# Predictions of a model fitted to DFT for known or invented materials (not simulated directly)

GaAs/Al0.4375Ga0.5625As0.25Sb0.75 on AlAs(001) by ML-HSE06 with spin–orbit coupling (remark: this method failed a lab check) -> electron barrier from the first layer into the second 0.22 eV
Sc11V3In9Ni (I-43m) by ML-r2SCAN meta-GGA -> plasma frequency 1.39 eV
rhombohedral Sr3P2O8(0001) grown on tetragonal CuGaSe2(101), fit 2 by ML-r2SCAN+rVV10 with HSE06 band edges -> valence offset (film less substrate) -1.09 eV
Nb3Ir on H-terminated diamond(111) by ML-r2SCAN meta-GGA -> interface energy 1.66 J/m²
cubic SrO(100)/monoclinic AlGa3N4(010) [wurtzite (11-20)] by ML-r2SCAN+rVV10 (remark: this method failed a lab check) -> work of separation 1.26 J/m²
Cr5Si3Sn6W10 (P63/mcm), neutral Cr vacancy defect, Cr-rich by ML-r2SCAN meta-GGA -> defect formation energy 0.53 eV
WAl2S6 (P-6m2) by ML-r2SCAN+rVV10 -> hole mass 1.05 m_e
amorphous Zr87Ge13 oxide by ML-r2SCAN+rVV10 (remark: a learned potential made the glass) -> Young's modulus 132 GPa